Neural-network predictions for real and hypothetical materials (not simulated directly)

ML-r²SCAN run on La25.8Y10.6Ba4.5O59.1 glass (remark: a learned potential made the glass) finished: total dielectric constant (electronic + ionic) = 22.7
ML-r2SCAN+rVV10 run on Zn (0001)/HfGeO4 (001) interface (remark: this method failed a lab check) finished: W_sep = 0.46 J m⁻²
ML-r2SCAN+rVV10 with HSE06 band edges run on MgBr2 (0001)/ilmenite-type CaSnO3 (0001) junction finished: VBO (MgBr2 relative to CaSnO3) = -2.22 eV
ML-r²SCAN run on BaLi14As4N10Cl6 in Pna2_1 finished: effective mass of holes = 4.9 m0